Approximate values from a learned model for possibly hypothetical materials (not simulated directly).

[ML-r²SCAN+rVV10] Fm-3m HfN(100)/F-43m TiIrGe(110) (remark: this method failed a lab check): work of separation W_sep = 2.89 J/m2
[ML-HSE06 hybrid DFT] As2 Cr1 F17 Mg1 V1 (space group P-1): ε_∞ = 2.14
[ML-r2SCAN meta-GGA] Li2 Mg1 Mn1 Mo9 O48 P8 (space group P-1), (011) surface: valence band maximum below the vacuum level = 6.79 eV
[ML-r²SCAN with HSE06 band edges] P2 S6 Zn1 (space group C2/c), interstitial H, defect formation energy minimized over growth conditions (remark: further charges may be stable): formation energy (E_F = E_g/2) = 1.34 eV
[ML-DFT-LDA] As5 Ge2 Si5 (space group P2/m): ΔE_f = -0.04 eV per atom
[ML-r2SCAN meta-GGA] Ba6Sr9Ti2Bi3 (space group Pmmm), (114) surface: surface energy σ = 0.42 J/m2
[ML-r²SCAN+rVV10] potassium copper magnesium chloride K2CuMgCl5 (space group Cmc2_1): hole effective mass m_h* = 5.4 mₑ
[ML-r²SCAN+rVV10] Ni(111) on TiSi2(111) (C49 structure) (remark: this method failed a lab check): work of separation W_sep = 3.94 J/m2